Estimates from a network trained on simulations for possibly hypothetical materials (not simulated directly)

With ML-r²SCAN, we obtain for the Sr-Sc-Pt-Zn compound SrScPt2Zn2 (P-3m1) an E_f of -0.88 eV atom⁻¹.